| Compound | Space group | Method | Poisson's ratio |
|---|---|---|---|
| YRh₃Zn₂ | #148 | ML-r2SCAN meta-GGA | 0.345 |
| Zr₄NiRu | #97 | ML-r2SCAN meta-GGA | 0.425 |
| Sn₂MgMoO₆ | #139 | ML-r²SCAN+U | 0.303 |
| MnZrFeRh | #216 | ML-r2SCAN meta-GGA | 0.335 |